Surrogate-model predictions

compound & method & remark & work of separation (WoS) [J m⁻²] \\
\hline
Pm-3m ScRh3(100) on Pa-3 RuSe2(100) & ML-r²SCAN+rVV10 & this method failed a lab check: work of separation & 2.65 \\